Learned estimates of DFT results for materials that may not exist (not simulated directly)

We ran ML-r2SCAN on cubic RuCoMnGe in F-43m and found that its interband imaginary permittivity ε″ at 3 eV is 23.